Estimated by a model fitted to DFT

rhombohedral PdCoO₂(0001) on bcc V(100) / estimated r2SCAN+rVV10 / work of separation W_sep 5.52 J m-2
Fm-3m Au(111) on I4/mmm Th2N2Te(103) / estimated r2SCAN+rVV10 (remark: this method failed a lab check: work of separation) / work of separation W_sep 1.35 J m-2